Values estimated by a neural network:

Formula, Symmetry, System, Theory, Remark, Result
CaH2P2O7, C2/c, "N replacing O, in the growth regime where the defect forms most readily", ML-r2SCAN with HSE06 band edges, further charges may be stable, formation energy for E_F in the middle of the band gap 2.36 eV
Pm-3m CsAu(110) on I-42d ZnGeAs2(101), -, -, ML-r2SCAN+rVV10, this method failed a lab check, work of interfacial separation 0.71 J m⁻²
orthorhombic GdGaO3(001) with a cubic La(111) overlayer, -, -, ML-r2SCAN+rVV10 with HSE06 band edges, this method failed a lab check; 4f levels left out, n-type SBH 1.73 eV
Eu2ReSi3, C2/m, -, ML-r²SCAN, -, heat of formation -0.53 eV per atom